Surrogate-model predictions for possibly hypothetical materials.

Crystal, Space group, Method, Result
CuHfF6·5H2O, "C2, No. 5", ML-r2SCAN+U+rVV10 and HSE06, electronic permittivity 2.2
Ba2BeSi2O7, P42/mnm, ML-r²SCAN, electronic permittivity 2.9
Ba2AcPuO6, "P21/c, No. 14", ML-HSE06, electronic permittivity 4.0
Ba8Hf3Pd5O24, "R-3m, No. 166", ML-r²SCAN, electronic permittivity 5.3
NaTcCl5, C2/c, ML-r²SCAN, electronic permittivity by r2SCAN 3.8
Tl2Sb4S7, "C2/c, No. 15", ML-r²SCAN, electronic permittivity by r2SCAN 9
SnYO(PO4), "P-1, No. 2", ML-HSE06, electronic permittivity 3.6
Rb3Sb2F9, Pnma, ML-r²SCAN, electronic permittivity by r2SCAN 2.3
Ag2MgMnO4, "P2/m, No. 10", ML-r2SCAN+U and HSE06, electronic permittivity 6.3
Cu2SnS3F2, "Pnma, No. 62", ML-HSE06, electronic permittivity 5.5
TiW2O8, P-3m1, ML-r2SCAN and r2SCAN+rVV10, electronic permittivity 4.3
Mg5Zn2BiSb3P8, "Pnma, No. 62", ML-r²SCAN, electronic permittivity 12